Machine-learning estimates, not calculations

With surrogate HSE06, we obtain for Sn on Al's site next to Te on As's site in zinc-blende AlAs [F-43m] a pair binding energy (neutral pair from neutral constituents, positive means attraction) of 0.05 eV.

Calculations on a C_O-V_Sn pair in alpha-SnO [P4/nmm] with surrogate HSE06 yield a pair binding energy (C_O⁴⁺ + V_Sn²⁻ ⇌ (C_O–V_Sn)²⁺, positive means attraction) of 3.64 eV.

Calculations on Li on W's site next to S on Se's site in 2H-WSe2 [P63/mmc] with surrogate HSE06 yield a pair binding energy (Li_W³⁻ + S_Se⁰ ⇌ (Li_W–S_Se)³⁻, positive means attraction) of 0.2 eV.

Calculations on a Nb_C-S_C pair in 4H-SiC with ML-HSE06 yield a pair binding energy (neutral pair from neutral constituents, positive means attraction) of 0.75 eV.

Calculations on a W_Hf-H_i pair in HfSiO4 [I41/amd] with surrogate HSE06 yield a pair binding energy (neutral pair from neutral constituents, positive means attraction) of 2.03 eV.

Calculations on B on Ga's site next to Re on Ga's site in zinc-blende GaP [F-43m] with estimated HSE06 yield a pair binding energy (neutral pair from neutral constituents, positive means attraction) of 0.07 eV.

With estimated HSE06, we obtain for an Y_Ga-Li_i pair in wurtzite GaN [P63mc] a pair binding energy (Y_Ga⁰ + Li_i⁺ ⇌ (Y_Ga–Li_i)⁺, positive means attraction) of 0.11 eV.

Calculations on an As_Si-Li_i pair in α-quartz SiO2 with ML-predicted HSE06 yield a pair binding energy (As_Si⁻ + Li_i⁺ ⇌ (As_Si–Li_i)⁰, positive means attraction) of 1.79 eV.